1. TiGe2 (Pnma), (113) surface plane: ML-RPBE work function 4.27 eV
2. Rh2Mg9Ca11 (R-3m): ML-PBEsol + SOC phonon-limited resistivity at 300 K 33.7 μΩ cm